Calculated results with some random noise added

polar orthorhombic hafnium oxide [Pca21, no. 29], Hf-vacancy-assisted migration of Hf-site La, charge state -5
functional: approximate HSE06
remark: The r2SCAN search in 96 sites also met a path whose top is at only about 2.7 eV
2D migration barrier in the (0 1 0) plane: 3.17 eV